ML estimates (not first-principles results):

We ran ML-DFT (r2SCAN) on Al2CoInN in P4/mmm, no. 123 and found that its unscreened free-electron (Drude) plasma energy is 4.10 eV.

When Zr2S3In2 in C2/m, no. 12 is calculated with ML-DFT (r2SCAN), the unscreened free-electron (Drude) plasma energy is 3.25 eV.

When BaCuTe2Se4 in I-42m, no. 121 is calculated with ML-DFT (r2SCAN), the unscreened free-electron (Drude) plasma energy is 3.23 eV.

When La2Au3Al4Sn in P-4m2, no. 115 is calculated with ML-DFT (r2SCAN), the unscreened free-electron (Drude) plasma energy is 4.45 eV.

When Nb2AlY5 in Pbam, no. 55 is calculated with ML-DFT (r2SCAN), the unscreened free-electron (Drude) plasma energy is 2.07 eV.

When Hf3ScCu2Rh6 in Imm2, no. 44 is calculated with ML-DFT (r2SCAN), the unscreened free-electron (Drude) plasma energy is 3.88 eV.

We ran ML-DFT (r2SCAN) on LaCuZn in Pmma and found that its unscreened free-electron (Drude) plasma energy is 4.26 eV.

We ran ML-DFT (r2SCAN) on Nd2Ge3MgSn4 in P-4m2 and found that its unscreened free-electron (Drude) plasma energy is 4.68 eV.

We ran ML-DFT (r2SCAN) on InMo6Se8 in R-3, no. 148 and found that its unscreened free-electron (Drude) plasma energy is 1.44 eV.

We ran ML-r2SCAN+rVV10 on Pu7ScBr14Cl2 in Cm and found that its unscreened free-electron (Drude) plasma energy is 0.93 eV.

When Pd2VGa in P4/mmm, no. 123 is calculated with ML-DFT (r2SCAN), the unscreened free-electron (Drude) plasma energy is 3.60 eV.

When ZrSn3In in Cmcm, no. 63 is calculated with ML-DFT (r2SCAN), the unscreened free-electron (Drude) plasma energy is 4.18 eV.

When La3Ni3P in Cmcm is calculated with ML-DFT (r2SCAN), the unscreened free-electron (Drude) plasma energy is 2.32 eV.

We ran ML-DFT (r2SCAN) on Ti5Au2Si2 in Cmce, no. 64 and found that its unscreened free-electron (Drude) plasma energy is 1.98 eV.

When MgPt7Bi2Ba2 in I4/mmm, no. 139 is calculated with ML-DFT (r2SCAN), the unscreened free-electron (Drude) plasma energy is 3.52 eV.

We ran ML-DFT (r2SCAN) on SrCoGe in P213 and found that its unscreened free-electron (Drude) plasma energy is 2.07 eV.